Estimates, from a fitted model

# ML-estimated band gap [eV]; ML-estimated Young's modulus [GPa]; ML-estimated formation energy [eV per atom]
LaAsSe2O2 (P-1) = 2.08, 56, -1.83
LiGeGa5.1Ru0.9 = 0.93, 110, -0.29
silver scandium lutetium iodide Ag0.35Sc0.5445Lu0.0055I2 = 2.56, 22, -1.12
potassium gallium telluride KGaTe2 = 1.65, 29, -0.82
Cu0.2Ag0.3SiPb1.75S4 = 1.80, 43, -0.61
Hg0.85Zn0.15InAlS4 = 2.78, 52, -0.84
NaGeP = 1.25, 64, -0.37
calcium erbium fluoride CaErF6 = 8.97, 69, -4.07